Estimates, from a fitted model

# ML-estimated electron affinity [eV]; ML-estimated bulk modulus [gigapascals]; ML-estimated band gap [electronvolts]; ML-estimated highest optical mode frequency [THz]; ML-estimated hardness [GPa]
SnH5CN2Cl3: 3.41 11 3.42 91 0.91
Pnma Cd2H9C6O12Br: 2.66 22 4.71 91 1.49
Zn1.17Sn0.83N2: 4.11 140 1.49 20 8.8
Cs0.04Li0.96F: -2.14 62 12.42 10 0.99
Cd0.6Hg0.4S: 4.44 57 1.62 9.4 1.02
K2PdC4S3.8O0.2N4: 3.04 13 2.70 63 1.34
Lu2Se3: 3.22 55 2.41 6.0 2.87
Fm-3m CsK2N: 1.05 19 1.15 7.7 0.88
P21/c P2S3: 3.57 14 3.13 17 0.51
ErAlSbAs: 3.86 69 0.85 9.8 4.10
DyB66: 3.86 200 0.90 36 32.5
Ba2BeS3: 1.82 50 3.59 17 2.68
InRh2I6Br3: 4.47 17 1.38 7.4 1.17
K0.96Rb0.04Br: 0.79 15 7.15 3.7 0.074
SrAg6TeSi3S9: 3.58 48 2.20 17 1.77
CsLi2Sb: 1.69 17 1.40 11 1.38
Fm-3m CsK2P: 0.85 19 1.23 4.5 0.78
Cs3Li9DySb5: 1.80 23 0.92 11 1.99
Gd2Mg2Te5: 3.91 39 1.56 7.4 2.00
Ca5As2S2: 1.78 50 1.99 9.5 3.36
CaCu2GeSe4: 3.81 51 1.82 8.8 2.43
K3Pb2Cl7: 2.10 18 3.75 6.1 0.303
ZnIn4As4Se: 4.31 58 0.67 7.2 3.28
BaAl6Ag2GeSe13: 3.95 39 2.35 13 3.08